Estimates, from a fitted model

# ML-estimated band-gap energy [electron volts]; ML-estimated average volume per atom [Å³ per atom]; ML-estimated thermal conductivity κ [W/(cm K)]; ML-estimated high-frequency permittivity; ML-estimated enthalpy of formation from the elements [eV/atom]
Zn0.4Mg0.6O is 5.3 9.63 0.068 3.4 -2.59
MgCu2SiS3.2O0.8 is 3.2 17.31 0.0123 5.2 -1.12
SnO0.5S0.5 is 1.1 21.2 0.0211 10 -0.96
KYb0.95Cr0.05S2 is 2.5 24.8 0.0221 4.6 -1.97
BaZn0.96Cu0.04SbF is 0.8 24.1 0.0143 8 -1.91
Tm2GaCrO6 is 3.3 10.96 0.0314 4.1 -3.17
CsYZnS3 is 3.3 26.7 0.0131 4.5 -1.80
orthorhombic YSi3N5 (P212121) is 4.6 11.33 0.096 4.6 -1.46
KTb9(Cd2Se9)2 is 1.9 28.1 0.0158 6.1 -1.73
CoO3Ta is 2.7 10.93 0.0368 5.0 -2.40
triclinic C24B24H20Cl4 (P-1) is 3.0 9.99 0.096 4.0 -0.24
Ba2GdAlTe5 is 1.5 35.0 0.0065 7.1 -1.53
RuAs4 is 0.31 18.14 0.084 20 -0.31
O3PSr is 6.7 14.72 0.0220 2.7 -3.07
Nb2H15Br7N6 is 2.6 14.72 0.0130 3.5 -0.64
Cd6S5Cl2 is 2.4 23.5 0.0150 5.1 -0.86
(NH4)2SnF6 is 6.9 8.80 0.0195 2.1 -1.44
Ti0.25Te0.75Cl4 is 2.7 29.4 0.0062 4.0 -0.95
Pb0.93Sr0.07Te is 0.41 33.5 0.0150 29 -0.44
hexagonal ordered Mg0.25Cd0.75Se (P63mc) is 2.3 27.5 0.0316 5.5 -0.90
Sr0.94Eu0.06Se is 3.3 30.4 0.0381 4.6 -2.35
CdAlAsTe is 1.9 27.5 0.0408 8 -0.51
K2LiScSe4 is 1.8 27.9 0.0117 4.6 -1.43
Sr2.71Y0.29Sn0.2Bi2.8Se8 is 0.8 28.7 0.0054 12 -1.16
La4Ag2Te7 is 1.2 31.0 0.0086 10 -1.43
Ni2Nb2O7 is 2.6 10.92 0.0309 5.0 -2.29
SiGa3Ag3S0.24Se7.76 is 2.2 23.9 0.00457 6.6 -0.55
GdCo3Ni4O10 is 1.6 9.94 0.0395 5.9 -1.64
Ga0.93In0.07Se is 2.0 24.7 0.081 7.4 -0.82
Tb3ZnAlSe7 is 2.2 23.9 0.0084 6.6 -1.68
KDyNbPO7 is 3.9 14.60 0.0147 3.3 -3.03
RbTm2Ag3Te5 is 1.3 30.1 0.0061 8 -0.94